Estimates for ideal, clean interfaces

With ML-estimated r2SCAN+rVV10, we obtain for Pt(001) on TiN(110) (remark: this method has passed no lab check, and failed one on pairs that react) a work of separation of 3.82 J/m². Calculations on Mo5Si3(100) on a Tb(0001) substrate with ML-estimated r2SCAN+rVV10 yield a work of separation of 3.65 J/m². Calculations on CuAl(11-2) on a MgB2(10-11) substrate with ML-estimated r2SCAN+rVV10 yield a work of separation of 2.57 J/m². Calculations on ZnSb2O6(100) on a RbCl(100) substrate with ML-estimated r2SCAN+rVV10 yield a work of separation of 0.41 J/m². Calculations on CoPt(001) on a ZnGeN2(010) substrate with ML-estimated r2SCAN+rVV10 (remark: this method failed a lab check: work of separation) yield a work of separation of 2.99 J/m². With ML-estimated r2SCAN+rVV10, we obtain for P42/mnm RuO2(100) on Fm-3m Ag(100) a work of separation of 1.26 J/m². With ML-estimated r2SCAN+rVV10, we obtain for BeO(11-20) on a Ga3PO7(11-20) substrate a work of separation of 1.65 J/m². Calculations on Ni3C(01-12) on a VTc(100) substrate with ML-estimated r2SCAN+rVV10 yield a work of separation of 5.37 J/m². With ML-estimated r2SCAN+rVV10, we obtain for CrB(021) on a TiS3(001) substrate (remark: this method failed a lab check: work of separation) a work of separation of 3.55 J/m². Calculations on V(110) on a TaSe3(001) substrate with ML-estimated r2SCAN+rVV10 yield a work of separation of 3.01 J/m². Calculations on TaAs(103) on a Rb2Se3(110) substrate with ML-estimated r2SCAN+rVV10 (remark: this method failed a lab check: work of separation) yield a work of separation of 0.73 J/m². With ML-estimated r2SCAN+rVV10, we obtain for NbPd3(001) on a Fe4N(111) substrate a work of separation of 4.61 J/m². Calculations on P63/mmc Cd(0001) on F-43m SiC(111)B with ML-estimated r2SCAN+rVV10 (remark: this method failed a lab check: work of separation) yield a work of separation of 2.09 J/m². With ML-estimated r2SCAN+rVV10, we obtain for V(110) on Mo2B(101) (remark: this method has passed no lab check, and failed one on pairs that react) a work of separation of 5.24 J/m². Calculations on PbCl2(100) on a CaTe(100) substrate with ML-estimated r2SCAN+rVV10 yield a work of separation of 0.44 J/m². With ML-estimated r2SCAN+rVV10, we obtain for V2AlC(0001) on a MoSi2(001) substrate a work of separation of 4.82 J/m². Calculations on Pnma NiSi(011) on I41/amd CaCrO4(110) with ML-estimated r2SCAN+rVV10 (remark: this method failed a lab check: work of separation) yield a work of separation of 1.7 J/m². With ML-estimated r2SCAN+rVV10, we obtain for CuRhO2(10-14) on a KBr(110) substrate a work of separation of 0.52 J/m². Calculations on ErSb(100) on a ThSe(100) substrate with ML-estimated r2SCAN+rVV10 yield a work of separation of 1.39 J/m². Calculations on Fm-3m Pt(111) on Pm-3m MgPd(111) with ML-estimated r2SCAN+rVV10 yield a work of separation of 3.48 J/m². Calculations on MnBi(10-10) on a SrAs(10-10) substrate with ML-estimated r2SCAN+rVV10 (remark: this method failed a lab check: work of separation) yield a work of separation of 1.11 J/m². Calculations on ZrN(100) on a TiSe(10-10) substrate with ML-estimated r2SCAN+rVV10 yield a work of separation of 0.93 J/m². Calculations on Be(0001) on GeO2(100) (rutile structure) with ML-estimated r2SCAN+rVV10 (remark: this method failed a lab check: a work of adhesion's change between two substrates) yield a work of separation of 1.01 J/m². Calculations on HfW2(110) on a Cu2GeS3(010) substrate with ML-estimated r2SCAN+rVV10 (remark: this method failed a lab check: work of separation) yield a work of separation of 3.75 J/m². Calculations on YScO3(100) on a CdP2(100) substrate with ML-estimated r2SCAN+rVV10 yield a work of separation of 0.91 J/m². With ML-estimated r2SCAN+rVV10, we obtain for Ta(100) on a Sr3BiN(100) substrate (remark: this method failed a lab check: work of separation) a work of separation of 1.53 J/m². Calculations on Ce(001) on MoN-terminated MoN(11−20) with ML-estimated r2SCAN+rVV10 (remark: this method has passed no lab check, and failed one on pairs that react) yield a work of separation of 3.59 J/m². Calculations on YPt3(100) on a NbAs(103) substrate with ML-estimated r2SCAN+rVV10 yield a work of separation of 3.13 J/m². With ML-estimated r2SCAN+rVV10, we obtain for Pd2Si(0001) on a K2SiF6(111) substrate (remark: this method failed a lab check: work of separation) a work of separation of 0.3 J/m². Calculations on Co2AlSi2(01-11) on a TiSe2(0001) substrate with ML-estimated r2SCAN+rVV10 yield a work of separation of 0.77 J/m². With ML-estimated r2SCAN+rVV10, we obtain for Cu2SiSe3(010) on a c-BN(110) substrate a work of separation of 0.3 J/m². Calculations on AlB2-type YSi2(10-11) on an AuBr(001) substrate with ML-estimated r2SCAN+rVV10 (remark: this method failed a lab check: work of separation) yield a work of separation of 0.32 J/m².